Predictions of a model fitted to DFT.

WMoSe4 in P-6m2, substitutional Pt on the W site; ML-HSE06 (remark: further charges may be stable); (0/-) charge transition level above the VBM: 0.81 eV
Ga5C3N in P63/mmc; ML-r2SCAN; average linear thermal expansivity at room temperature: 7.5 10⁻⁶/K
Tl5Te3H3Se2N2 in I222, (010) surface; ML-r2SCAN+rVV10; VBM depth below vacuum: 4.58 eV
YRh2Cu6Au4 in Immm, (0 0 1) surface; ML-r2SCAN; r²SCAN ΔE_ads(S): -1.91 eV
LiNi6O7 in R-3; ML-r2SCAN+U (remark: without LO-TO splitting); highest Γ-point phonon frequency: 559 1/cm
K2ZrSe3 in C2/m; ML-r2SCAN+rVV10; predicted energy gap: 1.81 eV
melt-quenched amorphous Si0.59La0.41O1.795; ML-r2SCAN (remark: a learned potential made the glass); formation energy: -3.28 eV/atom
SrCuTe2 in P4/nmm, (102) surface; ML-r2SCAN; E_vac − EF: 4.48 eV
PbHfO3/AgNbO3 heterostructure, strained to KTaO3 (001); an ML model of a dielectric-dependent hybrid + spin-orbit coupling (remark: this method failed a lab check); CBM of the second layer relative to the first layer: -0.82 eV
AlGa2Cu3Pd42 in R-3m; ML-r2SCAN; shear modulus μ: 51 GPa
TaC(100)–1L-MoTe2 interface; ML-r2SCAN+rVV10; energy per unit area to separate the interface into unrelaxed slabs: 0.81 J m-2
TaP(001) (I41md) deposited on CuAlO2(01-12) (R-3m); ML-r2SCAN+rVV10 with HSE06 band edges (remark: this method failed a lab check); Ec − EF at the interface: 1.49 eV
SnP2O4 in P21/c, at 300 K; ML-r2SCAN; kL (no isotope scattering): 1.09 W/(m·K)
Al0.75Ga0.25As/ZnS0.6875Se0.0625Te0.25 on GaAs(001); ML-HSE06 + spin-orbit coupling (remark: this method failed a lab check); CBM of the second layer relative to the first layer: -0.17 eV
HfYMg4 in F-43m; ML-r2SCAN; plasma frequency: 3.12 eV
SiO2/HfO2 (amorphous, oxide dipole layer with Zr/Hg = 75/25); ML-r2SCAN (remark: a learned potential made the glass; this method failed a lab check; the HfO2 is largely crystalline); Vt shift: -0.457 V
In0.9375Al0.0625As0.6875Sb0.3125/InAs1−xSbx (x = 0.0625) heterostructure, strained to GaSb (001); ML-HSE06 + spin-orbit coupling (remark: this method failed a lab check); CBM of the second layer relative to the first layer: -0.19 eV
Rb2TiTe2Se in C2/c; ML-r2SCAN+rVV10; predicted energy gap: 0.87 eV
Ag(100) (Fm-3m) deposited on Te4O9(0001) (R-3); ML-r2SCAN+rVV10 with HSE06 band edges (remark: this method failed a lab check); Ec − EF at the interface: 0.30 eV
NaFe2PtO4 in P-3m1, neutral O vacancy, O-rich; ML-r2SCAN; energy of formation: 3.47 eV
W with Ta in solid solution (500 K); ML-r2SCAN; grain boundary segregation free energy: -0.23 eV
Sr0.5Pb0.5HfO3/KTa0.75Nb0.25O3 on KTa0.75Nb0.25O3(001); an ML model of a dielectric-dependent hybrid + spin-orbit coupling (remark: this method failed a lab check); CBM of the second layer relative to the first layer: -1.33 eV
Sn3O5 in P21/c; ML-r2SCAN+rVV10; effective mass of a hole (m*h): 1.55 m₀
melt-quenched amorphous Ta0.3Ba0.26Si0.12S0.32; ML-r2SCAN (remark: a learned potential made the glass); DC dielectric constant: 15.8
Sr4CaZn2Sb4 in P-6m2; ML-r2SCAN; shear modulus μ: 26.6 GPa
WSi2(001) (I4/mmm)/VIr3(100) (Pm-3m) junction, coincidence cell 2; ML-r2SCAN+rVV10 (remark: this method failed a lab check); ideal work of separation (W_sep): 5.78 J m-2
NbCrGaC in P-6m2; ML-r2SCAN; electron-phonon resistivity at 300 K: 45.1 μΩ cm
RuS2 in Pa-3; ML-r2SCAN; bulk modulus B: 182 GPa
LaAlO3/LaScO3 on Ca0.5Pb0.5Zr0.5Ge0.5O3(001); an ML model of a dielectric-dependent hybrid + spin-orbit coupling (remark: this method failed a lab check); CBM of the second layer relative to the first layer: 0.74 eV
Rb2CuAs in Cmcm, paired Rb-on-Cu and Cu-on-Rb antisites, charge: 0; ML-r2SCAN+rVV10; swap energy ΔE_swap for two nearby atoms: 2.08 eV
melt-quenched amorphous B0.51Ta0.49O1.99; ML-r2SCAN (remark: a learned potential made the glass); DC dielectric constant: 10.7
K4La2BiSbF16 in P1; ML-DD-r2SCANH with spin-orbit coupling; predicted energy gap: 7.73 eV